# Estimates from a network trained on simulations for real and hypothetical materials (not calculations)

With ML-r2SCAN, we obtain for a (321) slab of tetragonal Nb$_{4}$W (space group I4/m) a WF of 3.81 eV. With ML-r²SCAN+rVV10 with HSE06 band edges, we obtain for the Bi(01$\bar{1}$2)/1L-h-BN junction (remark: this method failed a lab check) an electron Schottky barrier of 2.90 eV. With ML-r²SCAN+rVV10, we obtain for amorphous Si71B20Hf9 oxide (remark: a learned potential made the glass) an E-modulus of 57 GPa. Calculations on monoclinic Mn$_{2}$GeZn$_{5}$ (space group Cm) with ML-r2SCAN yield an estimated E$_{gap}$ of 0.00 eV. With ML-r²SCAN+rVV10 with HSE06 band edges, we obtain for a vacant magnesium site (Va$_\text{Mg}$) in cubic ordered Mg$_{0.75}$Hg$_{0.25}$Te (space group P$\bar{4}$3m) (Δμ at the growth limit of lowest defect ΔH$_{f}$) (remark: further charges may be stable) a formation energy (E$_{F}$ = E$_{g}$/2) of 1.58 eV. Calculations on In$_{3}$La/amorphous SiO$_{2}$ with ML-r2SCAN (remark: a learned potential made the glass; this method failed a lab check) yield an EWF of 3.49 eV. Calculations on rhombohedral Zn$_{12}$Ga$_{16}$S$_{9}$O$_{27}$ (space group R32) with ML-r²SCAN0 (remark: without LO-TO splitting) yield a highest optical phonon frequency at Γ of 763 cm^-1. Calculations on monoclinic C$_{10}$H$_{4}$N$_{2}$S$_{4}$ (space group P2$_{1}$/c) with ML-HSE06 yield an estimated E$_{gap}$ of 2.71 eV. Calculations on hexagonal Ta4InSiC2 (space group P-6m2) with ML-r2SCAN yield a plasma frequency of 4.33 eV. Calculations on HfSn/SiGe(100) with ML-r2SCAN yield a specific interface energy γ$_{i}$ of 0.48 J m-2. Calculations on amorphous Al$_{2}$O$_{3}$-ZrO$_{2}$-Ta$_{2}$O$_{5}$ (36.4 mol% Al$_{2}$O$_{3}$ and 18.6 mol% Ta$_{2}$O$_{5}$, balance ZrO$_{2}$) with ML-r²SCAN+rVV10 (remark: a learned potential made the glass) yield a gravimetric density of 5.40 g/cm3. Calculations on a single germanium impurity atom in cubic molybdenum (space group Im$\bar{3}$m) with ML-r2SCAN yield a solution enthalpy referenced to the pure solute element of -0.04 eV. With ML-r²SCAN+rVV10, we obtain for amorphous Si$_{0.53}$Hf$_{0.25}$Al$_{0.22}$O$_{0.76}$N$_{0.76}$ (remark: a learned potential made the glass) an E-modulus of 162 GPa. Calculations on CoAl(110) on PtCoO2(01−12) (delafossite structure) with ML-r²SCAN+rVV10 (remark: this method failed a lab check) yield a work of separation W$_{sep}$ of 2.78 J m-2. Calculations on the Sb(01$\bar{1}$2)/1L-Bi$_{2}$Se$_{3}$ junction with ML-r²SCAN+rVV10 yield an unrelaxed separation energy per unit area of 0.34 J m-2. Calculations on a (11$\bar{2}$0) slab of rhombohedral Y$_{2}$HfTaRu$_{4}$ (space group R$\bar{3}$m) with ML-r2SCAN yield a WF of 3.90 eV. With ML-r2SCAN, we obtain for a neutral vacant manganese site (Va$_\text{Mn}$) in rhombohedral MnGaAl$_{14}$ (space group R$\bar{3}$m) (Mn-rich conditions) an energy of formation of 1.53 eV. Calculations on CaSnF$_{6}$(01$\bar{1}$2)/SiC$_{2}$N$_{4}$(111) with ML-r²SCAN+rVV10 with HSE06 band edges yield a valence band discontinuity ΔE$_{v}$ (positive if higher in CaSnF$_{6}$) of -4.15 eV. Calculations on the Ta(110)/1L-GeS junction with ML-r²SCAN+rVV10 with HSE06 band edges (remark: this method failed a lab check) yield an electron Schottky barrier of 1.22 eV. With ML-r²SCAN+rVV10 with HSE06 band edges, we obtain for NbRu(110) on a ScF$_{3}$(110) substrate, fit 3 (remark: this method failed a lab check) an electron Schottky barrier of 2.14 eV. With ML-r²SCAN+rVV10, we obtain for monolayer TiS3 on Pt3Sn(111) an unrelaxed separation energy per unit area of 1.13 J m-2. With ML-r2SCAN, we obtain for triclinic Bi$_{7}$NbGe$_{8}$O$_{28}$ (space group P1) an estimated E$_{gap}$ of 0.76 eV. With ML-r²SCAN+rVV10, we obtain for a neutral vacant magnesium site (Va$_\text{Mg}$) in rhombohedral Mg$_{2}$TePo (space group R3m) (Mg-rich conditions) an energy of formation of 3.54 eV. With ML-r²SCAN with HSE06 band edges, we obtain for HfAl$_{3}$/In$_{2}$AsP(001) (remark: this method failed a lab check) an electron Schottky barrier of -0.14 eV. With ML-r2SCAN, we obtain for amorphous Sb$_{33}$Si$_{27}$K$_{24}$Te$_{16}$ (remark: a learned potential made the glass) a DC dielectric constant of 19.2. Calculations on amorphous As32Ge9Te59 with ML-r²SCAN+rVV10 (remark: a learned potential made the glass) yield a gravimetric density of 5.33 g/cm3. With ML-r2SCAN, we obtain for the (001) surface of BaZr2O5 (space group Cmcm) (from the bulk band edges) a valence band maximum below the vacuum level of 4.87 eV. With ML-r2SCAN, we obtain for orthorhombic Sc$_{4}$SeCu$_{3}$ (space group Cmmm) an unscreened plasma frequency ω$_{p}$ from the r²SCAN functional of 3.28 eV. Calculations on SrRu2Si2 (space group Fddd) with ML-r2SCAN yield a plasma frequency of 1.72 eV. Calculations on rhombohedral AgZn$_{6}$Ga (space group R$\bar{3}$) with ML-r2SCAN yield an estimated E$_{gap}$ of 0.00 eV. With ML-r²SCAN on a learned potential's paths, we obtain for W migration by the vacancy mechanism in TiW3 (space group Fm-3m) (path: the easiest) an E$_{m}$ of 2.51 eV. Calculations on SrPbOI (space group C2/m) with ML-r²SCAN+rVV10 yield an estimated E$_{gap}$ of 0.78 eV.